At the ML-r2SCAN+rVV10 level, a (110)-oriented surface of tetragonal Cd2SiO4 (cadmium orthosilicate) in P-4 shows an ionization potential (IP) of 6.71 eV.
At the ML-r2SCAN+rVV10 level, the orthorhombic HfTa2O7 (112) surface in P2_12_12_1 shows an ionization potential (IP) of 7.41 eV.
At the ML-r²SCAN level, the trigonal SrLa2O4 (01-11) surface in P3m1 shows an ionization potential (IP) of 4.49 eV.
According to ML-r²SCAN, the monoclinic KTlCeF6 (010) surface in P2_1/c has an ionization potential (IP) of 7.00 eV.
According to ML-r²SCAN, the orthorhombic YGa3O6 (001) surface in Pbca has an ionization potential (IP) of 6.48 eV.
At the ML-r²SCAN level, the (11-20) surface of ZnIn4P4S in R3m shows an ionization potential (IP) of 5.43 eV.
According to ML-r2SCAN+rVV10, the monoclinic KLa(O2)2 (010) surface in C2/m has an ionization potential (IP) of 4.15 eV.
According to ML-r²SCAN, the triclinic Lu4NiV3O12 (011) surface in P-1 has an ionization potential (IP) of 3.75 eV.
At the ML-r²SCAN level, the triclinic C16H17IN2O3 (-111) surface in P-1 shows an ionization potential (IP) of 5.44 eV.
According to ML-r²SCAN, the triclinic K2Dy2B2TeO10 (012) surface in P-1 (remark: 4f levels left out) has an ionization potential (IP) of 5.22 eV.
According to ML-r2SCAN+rVV10, a (110)-oriented surface of monoclinic Bi2O2(SO3) in Pc has an ionization potential (IP) of 5.74 eV.
At the ML-r²SCAN level, the (100) surface of RhVO4 in I41/amd shows an ionization potential (IP) of 6.61 eV.
According to ML-r²SCAN, a (001)-oriented surface of tetragonal CaMoO4 (calcium molybdate) in I4_1/a has an ionization potential (IP) of 7.76 eV.
According to ML-r²SCAN, the monoclinic Na2Cd2InNb3O12 (010) surface in Cc has an ionization potential (IP) of 6.32 eV.
According to ML-r²SCAN, a (111)-oriented surface of cubic PdSO4 (palladium sulfate) in Im-3m has an ionization potential (IP) of 6.97 eV.
At the ML-r2SCAN+rVV10 level, the hexagonal YNb3S6 (0001) surface in P6_3/mcm shows an ionization potential (IP) of 2.24 eV.